* amorphous Te₀.₄₈Ba₀.₂₈Ta₀.₂₄O₀.₉₈N₀.₅₇: an ML model of a learned potential dens. 5.45 g/cm^3
* cubic La₃PbAs (space group Pm-3m, no. 221), (100) facet: ML-r²SCAN+rVV10 γ_surf 0.80 J/m²
* rhombohedral Mn₂InMo₃Se₈ (space group R-3m, no. 166): ML-r2SCAN κ_L (avg., isotopically pure, 300 K, r2SCAN-BTE) 5.8 W m⁻¹ K⁻¹
* orthorhombic GeAs₂O₅ (space group Pnma, no. 62), Ge interstitial, in the growth environment that most promotes this defect: ML-r²SCAN with HSE06 band edges (remark: further charges may be stable) formation energy with the Fermi level at midgap 3.53 eV
* amorphous ZnO–SiO₂ (89 mol% ZnO, 11 mol% SiO₂): ML-r²SCAN+rVV10 (remark: a learned potential made the glass) per-atom formation energy -1.77 eV/atom
* bilayer BiAsS₄: ML-r²SCAN+rVV10 (remark: this method failed a lab check) W_sep 0.248 J/m²
* orthorhombic Tl₆MoPd₃Se₈ (space group Cmc2₁, no. 36): ML-r2SCAN (remark: without LO-TO splitting) top zone-centre optical mode 305 cm⁻¹
* interface between Ga and O-terminated diamond(001): ML-r²SCAN with HSE06 band edges (remark: this method failed a lab check) Schottky barrier height for electrons 3.70 eV
* orthorhombic GdSnNbO₆ (space group Pnc2, no. 30): ML-r2SCAN modulus of rigidity 74 GPa
* amorphous La₀.₈Mg₀.₂O₁.₄/ML WS₂ heterojunction: ML-r²SCAN with hybrid band edges (remark: a learned potential made the glass; this method failed a lab check) conduction band offset (La₀.₈Mg₀.₂O₁.₄ minus WS₂) 3.42 eV
* amorphous Al₂O₃–La₂O₃–Y₂O₃ (78 mol% Al₂O₃, 13 mol% La₂O₃, 9 mol% Y₂O₃): ML-r²SCAN+rVV10 (remark: a learned potential made the glass) dens. 3.90 g/cm^3
* tetragonal Mn₄Nb₃Al₂ (space group P4/mmm, no. 123): ML-r2SCAN average linear thermal expansion coefficient at room temperature 10.2 ppm/K
* monoclinic Sr₂Zn₂Al (space group C2/c, no. 15): ML-r2SCAN plasma energy 2.92 eV
* rhombohedral Mg₂CaB₆O₁₂ (space group R-3c, no. 167): ML-r2SCAN static ε_r 6.42
* monoclinic Ni₅Ir₃ (space group C2/c, no. 15), (20-1) facet: ML-r2SCAN E_vac − E_F 4.96 eV
* amorphous (SiO₂)₀.₇₅(B₂O₃)₀.₁₇₅(Al₂O₃)₀.₀₇₅: ML-r²SCAN with HSE06's shift (remark: a learned potential made the glass; this method failed a lab check) estimated optical band gap (Tauc) 7.64 eV
* junction between CdS and InGaAs (37.5% In) (substrate: Ge(110)): ML-HSE06 with spin–orbit coupling (remark: this method failed a lab check) VBM of CdS relative to In₀.₃₇₅Ga₀.₆₂₅As -1.49 eV
* interface between ScB₁₂ and InAlP₂(110): ML-r2SCAN interfacial energy σ 1.55 J/m²
* a-SiO₂/a-HfO₂ heterostructure with a ternary oxide interlayer of 50 cation% Sr and 50 cation% La: ML-r2SCAN (remark: a learned potential made the glass; this method failed a lab check; the HfO2 is largely crystalline) threshold voltage shift -0.947 V
* monoclinic BiGeI₅ (space group C2/m, no. 12): ML-r2SCAN high-frequency dielectric constant ε_∞ (r2SCAN) 6.64
* monoclinic C₂₂H₁₂S (space group P2₁, no. 4), C-site N, in the growth environment that most promotes this defect: ML-r²SCAN with HSE06 band edges (remark: further charges may be stable) formation energy with the Fermi level at midgap 1.49 eV
* P6₃/mmc Co(0001) on a Pbcn BiVO₄(010) substrate: ML-r²SCAN+rVV10 with HSE06 band edges (remark: this method failed a lab check) Schottky barrier height for electrons 0.52 eV
* tetragonal Hf₂ZrNi₄Sb₄ (space group I-42m, no. 121), Sb vacancy: ML-DD-RSH-CAM (remark: further charges may be stable) acceptor level (0/-1) above E_v 0.60 eV
* interface between MoSi₂ and AlGaN₂(0001): ML-r2SCAN interfacial energy σ 2.17 J/m²